None of the values below was calculated or measured; each is a machine-learned estimate of what the named method would yield. Some random noise has been added.

For the binding energy (neutral pair from neutral constituents, positive means attraction) for As on La's site next to interstitial Ti in hexagonal La2O3 (P-3m1), the ML-predicted HSE value is 3.82 eV.
The pairing energy for neutral pair from neutral constituents (energy cost of separating the pair) that ML-predicted HSE assigns to a pair made of chlorine replacing oxygen and tellurium replacing oxygen (Cl_O–Te_O) in θ-alumina (C2/m) is about -0.9 eV.
The ML-predicted HSE prediction for the pairing energy (isolated neutral defects minus neutral pair, positive if bound) of a defect pair in monolayer WS2 with one Cr atom adsorbed on the sheet next to an extra Pd atom on the monolayer is 2.0 eV.
If ML-predicted HSE is used for La on W's site next to interstitial Cl in 2H-WS2 (P63/mmc), the resulting binding energy (positive if they attract) (between neutral defects) is about 0.94 eV.
Entry for V_Zn-Re_Zn in zincblende ZnSe: ML-predicted HSE binding energy for neutral defects (energy cost of separating the pair) = 2.9 eV.
Note that the ML-predicted HSE E<sub>b</sub> for neutral pair from neutral constituents (positive if bound) for the Mn-Mo pair (Mn<sub>Al</sub>–Mo<sub>i</sub>) in 2H-aluminum nitride is 2.1 eV.
In the ML-predicted HSE description of Ge on B's site next to interstitial Li in BN (F-43m), the Eb (neutral defects, positive if bound) is 0.97 eV.
Result for the v_Ga–Cr_i complex in zincblende gallium antimonide, ML-predicted HSE level, Eb (neutral pair from neutral constituents, positive = bound): about 2.8 eV.
System: a complex of Li at an interstitial site and H at an interstitial site in diamond (C); functional: ML-predicted HSE; binding energy for neutral defects (positive = bound): 2.2 eV.
Turning to the C(S)-Se(S) complex in zinc-blende ZnS, the ML-predicted HSE pairing energy for neutral defects (> 0 is attractive) amounts to 0.25 eV.
Note on the Bi-B pair (Bi<sub>Si</sub>–B<sub>i</sub>) in alpha-quartz silica (P3<sub>2</sub>21, #154): binding energy (positive if they attract) (between neutral defects) with ML-predicted HSE is 4.5 eV.
Here the binding energy for neutral pair from neutral constituents (energy released on pairing) for interstitial C next to an Al atom occupying a Mg lattice site (C(i)–Al(Mg)) in MgO (Fm-3m) is given by ML-predicted HSE as 4.3 eV.
For the Scᵢ–H(N) pair in c-boron nitride, we find the ML-predicted HSE pairing energy (energy released on pairing) for neutral pair from neutral constituents to be 6.3 eV.
If you need the binding energy of the complex (neutral defects, isolated defects minus complex) for the Te_{O}-Sᵢ associate in monoclinic ZrO₂, ML-predicted HSE gives 1.8 eV.
For the F-B pair (F<sub>N</sub>–B<sub>i</sub>) in boron nitride (#216), the ML-predicted HSE association energy (neutral defects, positive means attraction) is 0.88 eV.
For Ca on Ce's site next to interstitial Cl in ceria (CeO2) (Fm-3m), the association energy for neutral pair from neutral constituents (positive if bound) expected from ML-predicted HSE is 0.9 eV.
[ML-predicted HSE] The pairing energy for neutral pair from neutral constituents (isolated defects minus complex) for the B-Ta pair (B_Si–Ta_Si) in 3C-carborundum is 2.2 eV.
Next is the (Sb_Se + Cl_Se) complex in ZnSe, where ML-predicted HSE puts the binding energy (positive if they attract) (between neutral defects) at 1.96 eV.
